Estimates, from a fitted model

For each compound: ML-estimated thermal conductivity λ [W/(m K)]; ML-estimated atomic volume Ω [Å³]; ML-estimated Debye temperature Θ_D [kelvins]; ML-estimated bulk modulus B [gigapascals]; ML-estimated heat of formation [eV/at.]
Rb0.6Tl0.4F = 0.66, 23, 167, 25.3, -2.37
La3Cd10SiAs11 = 1.35, 25, 223, 59, -0.54
BaBiPbSe3F = 0.59, 28, 175, 36.8, -1.40
CuGa1.36Sn0.64S4 = 1.91, 21, 293, 54, -0.70
Ba3LaB9Pd3O24 = 3.03, 12.6, 364, 68, -2.45